formula & symmetry & theory & average acoustic velocity [km/s] \\
\hline
CaPtAg & P21/c & ML-r2SCAN meta-GGA & 1.97 \\
La$_{2}$Zr$_{3}$TiN$_{6}$ & #12 & ML-r2SCAN meta-GGA & 4.74 \\
RhPdAgAl & #99 & ML-r2SCAN meta-GGA & 2.85 \\
BaVO$_{3}$Cl & #62 & ML-r2SCAN meta-GGA & 2.82 \\
WSn & Pnma & ML-r2SCAN meta-GGA & 2.45 \\
TiSi$_{2}$PdAu$_{2}$ & #1 & ML-r2SCAN meta-GGA & 2.37 \\
Pb$_{3}$CoTa$_{2}$O$_{9}$ & #2 & ML-r2SCAN+U & 2.54 \\
Ba2Au3Zn & Pmm2 & ML-r2SCAN meta-GGA & 1.48 \\
PuTi4CuSb2 & P-3 & ML-r2SCAN meta-GGA & 2.86 \\
Sc2IrPtBi4 & Amm2 & ML-r2SCAN meta-GGA & 1.69 \\
LiScSb$_{4}$O$_{8}$ & #117 & ML-r2SCAN+rVV10 & 2.40 \\
GeBi$_{2}$Se$_{4}$ & #55 & ML-r2SCAN+rVV10 & 1.36 \\
Co10Sb3Te10As2 & I4/mmm & ML-r2SCAN+rVV10 & 2.92 \\
Ba2ZnCu2PdF18 & P-1 & ML-r2SCAN meta-GGA & 2.47 \\
Ag2Al2TeS3 & C2 & ML-r2SCAN+rVV10 & 2.27 \\
Y$_{4}$CoCu$_{3}$Sn$_{6}$Pt$_{6}$ & #165 & ML-r2SCAN meta-GGA & 2.07 \\
LaCuIn6 & P4/mmm & ML-r2SCAN meta-GGA & 1.92 \\
Ta$_{4}$PbSiC$_{2}$ & #187 & ML-r2SCAN meta-GGA & 2.91 \\
La$_{3}$IrNi$_{3}$Ge$_{2}$ & #189 & ML-r2SCAN meta-GGA & 1.91 \\
SrNi$_{3}$Ge$_{2}$ & #194 & ML-r2SCAN meta-GGA & 2.74 \\
Cd$_{2}$MgPuO$_{6}$ & #146 & ML-r2SCAN meta-GGA & 2.84 \\
Cu$_{2}$Ga$_{9}$ & #14 & ML-r2SCAN meta-GGA & 2.26 \\
Bi$_{4}$PdTe$_{3}$ & #160 & ML-r2SCAN meta-GGA & 1.51 \\
Mn$_{3}$PtO$_{8}$ & #166 & ML-r2SCAN+U+rVV10 & 3.15 \\